Crystal  Functional  Remark  Unrelaxed W_sep [J/m²]
Zr3Si on amorphous HfO2  ML-DFT-r2SCAN  a learned potential made the glass  3.3
PtHf on amorphous HfO2 with 4.5 O/nm² between them  ML-DFT-r2SCAN  a learned potential made the glass  4.2
Mo3Be/a-ZrO2  ML-DFT-r2SCAN  a learned potential made the glass  3.0
crystalline AlTc/a-SiO2  ML-DFT-r2SCAN  a learned potential made the glass  1.1
crystalline MoZr/a-ZrO2  ML-DFT-r2SCAN  a learned potential made the glass  3.9
W3Rh/a-HfO2  ML-DFT-r2SCAN  a learned potential made the glass  2.7
IrRh/a-HfO2  ML-DFT-r2SCAN  a learned potential made the glass  1.8
BaBi/a-HfO2  ML-DFT-r2SCAN  a learned potential made the glass  1.7
crystalline Ni3Ru on amorphous HfSiO4 with 2 O/nm² between them  ML-DFT-r2SCAN  a learned potential made the glass  1.1
Co3Nb/a-Al2O3  ML-DFT-r2SCAN  a learned potential made the glass  2.1
crystalline Hf/a-HfSiO4  ML-DFT-r2SCAN  a learned potential made the glass  3.1
LaTa/a-ZrO2  ML-DFT-r2SCAN  a learned potential made the glass  3.4